Machine-learning estimates, not calculations

R-3m PtCoO2(01-12) on P21/m ZrTe3(001) was studied in estimated r2SCAN+rVV10, where its interfacial work of separation equals 0.9 J m-2. Within estimated r2SCAN+rVV10, hexagonal Ti(10-10) on an orthorhombic Sn2S3(001) substrate (remark: this method failed a lab check: work of separation) is found to have an interfacial work of separation of 4.1 J m-2. rhombohedral NaBiO3(0001) on a hexagonal K3P(10-10) substrate was studied in estimated r2SCAN+rVV10, where its interfacial work of separation equals 1.1 J m-2. orthorhombic HfSi(210) on a trirutile MgSb2O6(001) substrate was studied in estimated r2SCAN+rVV10 (remark: this method failed a lab check: work of separation), where its interfacial work of separation equals 3.4 J m-2. cubic BeS(110) on a tetragonal InGaP2(112) [zincblende (110)] substrate was studied in estimated r2SCAN+rVV10, where its interfacial work of separation equals 0.2 J m-2. Within estimated r2SCAN+rVV10, Pm-3m LaAlO3(110) on Pnnm OsSb2(110) is found to have an interfacial work of separation of 0.6 J m-2. hexagonal Ru(10-11) on a trigonal CaCd2P2(0001) substrate was studied in estimated r2SCAN+rVV10 (remark: this method failed a lab check: work of separation), where its interfacial work of separation equals 2.6 J m-2. Within estimated r2SCAN+rVV10, Pmn21 WTe2(001) on I41md TaP(101) is found to have an interfacial work of separation of 0.7 J m-2. Within estimated r2SCAN+rVV10, cubic MgAu(100) on a cubic Mo3Ga(100) substrate is found to have an interfacial work of separation of 3 J m-2. cubic RuAl(111) on a hexagonal SrCuAs(11-20) substrate was studied in estimated r2SCAN+rVV10 (remark: this method failed a lab check: work of separation), where its interfacial work of separation equals 2.9 J m-2. Within estimated r2SCAN+rVV10, tetragonal AlGaAs2(001) [zincblende (100)] on a tetragonal ThOTe(001) substrate is found to have an interfacial work of separation of 0.5 J m-2. P42/mnm MoO2(101) on P-62m Pd2Si(11-21) was studied in estimated r2SCAN+rVV10, where its interfacial work of separation equals 2.1 J m-2.